ML estimates for materials that may not exist (not calculations):

Q: What does ML-DFT (r2SCAN) give for non-crystalline Si₀.₆Ta₀.₂₂Al₀.₁₈O₂.₀₂ (remark: a learned potential made the glass)?
A: The predicted electronic gap counting tail states is 3.8 eV.

Q: What does ML-DFT (r2SCAN) give for non-crystalline Co₀.₅₁Cr₀.₀₈B₀.₄₁ (remark: a learned potential made the glass)?
A: The formation energy per atom (E_form) is 0.0 eV/atom.

Q: What does ML-r²SCAN+rVV10 give for NiZr2Se6 (space group C2/m)?
A: The plasma frequency is 1.9 eV.

Q: What does ML-r²SCAN with HSE06 band edges give for H in an interstitial position in B2 Mg1 O6 Sr2 (space group R3̄m, rhombohedral) (in the growth that favours it most) (remark: further charges may be stable)?
A: The defect formation energy with EF halfway between the VBM and CBM is 2.0 eV.

Q: What does ML-DFT (r2SCAN) give for Al3 Ir1 Ta2 (space group P6₃/mmc, hexagonal)?
A: The room-temperature resistivity is 41 μΩ cm.

Task: estimate the ML-r²SCAN+rVV10 result for an orthorhombic VB (001)/fcc Cu (100) stack (remark: this method failed a lab check).
Answer: work of interfacial separation 3.7 J/m²

Task: estimate the ML-RPBE result for As1 Ge3 K1 P10 Si6(1 0 0) (space group C2/c, monoclinic).
Answer: E_ads(N) from RPBE 1.4 eV

Q: What does ML-DFT (r2SCAN) give for Pd1 Ta1 Ti1 W3 (space group P4/nmm, tetragonal)?
A: The rigidity modulus is 95 GPa.